We used a machine-learned model to estimate what the named method would give for every value below; these are not calculations or measurements. Some random noise has been added.

The interfacial segregation energy (energy at the preferred interface site, taking the semiconductor interior as zero) for the a-La$_{0.8}$Si$_{0.2}$O$_{1.6}$/Si(001) heterointerface hosting the Nb interstitial (remark: an idealized interface; a learned potential made the glass), according to ML-estimated r2SCAN, is 0.42 eV.
For a system consisting of substitutional F paired with substitutional O (F_Ge–O_Ge) in Ge, the ML-estimated HSE06 binding energy (positive if they attract) (between neutral defects) is about 1.6 eV.
Modelling the W self-interstitial complexed with a Cl-on-Se substitution in 2H-tungsten(IV) selenide with ML-estimated HSE06, one finds that the binding energy of the complex (neutral defects, isolated defects minus complex) is 1.6 eV.
Checked the ML-estimated HSE06 complex binding energy for neutral defects (energy released on pairing) for the S–Y complex (Sᵢ–Y(Si)) in diamond cubic Si (Fd-3m) and got 2.4 eV.
The entry for an extra Al atom between lattice sites at the interface of Si(001) with an overlayer of V$_{3}$Ge (remark: an idealized interface) records the ML-estimated r2SCAN segregation energy (final minus initial energy as the dopant leaves the semiconductor interior for the best interface site) as about -1.2 eV.
At the ML-estimated HSE06 level, the pair binding energy (neutral pair from neutral constituents, positive if bound) for F on O's site next to interstitial Li in theta-Al2O3 (C2/m) is about 0.07 eV.
The short answer is that the ML-estimated r²SCAN+rVV10 work of adhesion (energy per area to part the interface into relaxed surfaces, leaving the impurity where the energy is lower) for a film of Ir(111) on OsB$_{2}$(210) (ruthenium diboride type) with 0.42 ML of C at the interface (remark: this method has passed no lab check, and failed one on pairs that react) is 3.1 J/m².
The ML-estimated r2SCAN prediction for the interfacial dopant segregation energy of substitutional P at the NbC/SiGe(110) interface (remark: an idealized interface) is about -1.5 eV.
Note that the ML-estimated HSE06 association energy (neutral defects, energy cost of separating the pair) for the Te$_\text{O}$-Fe$_\text{Sc}$ associate in cubic O$_{3}$Sc$_{2}$ is 2.8 eV.
System: the Cu interstitial sitting between the ZrIr$_{2}$ (relaxed from COD 1522490) film and the Si(001) surface (remark: an idealized interface); functional: ML-estimated r2SCAN; best-site segregation energy: about -0.9 eV.
Our ML-estimated r2SCAN estimate of the energy of segregation (dopant at the optimal interface site minus dopant in the semiconductor) for Pd at an interstitial site in the interfacial region of a-Al$_{2}$Ti$_{2}$O$_{7}$/Si(001) (remark: an idealized interface; a learned potential made the glass) is -0.28 eV.
As for an interface between YAs and SiGe(001) containing an interstitial Li atom (remark: an idealized interface), the bulk-to-interface transfer energy (dopant energy at the best interface site minus that in the semiconductor) with ML-estimated r2SCAN comes out at -0.90 eV.
According to ML-estimated r2SCAN, the interface segregation energy (referenced to the dopant inside the semiconductor, negative if the best interface site attracts it) for the W_i defect at the interface that Si(110) forms with BaGe$_{6}$ (relaxed from COD 4341768) (remark: an idealized interface) equals -0.8 eV.
Modelling W(110) on TiC(001) (rock salt type) with Cl at a coverage of 2/3 ML between them (remark: not checked against measurements) with ML-estimated r2SCAN, one finds that the relaxed work of separation (cost per unit area of detaching the film, with the impurity on the more favourable face) is 0.1 J/m².
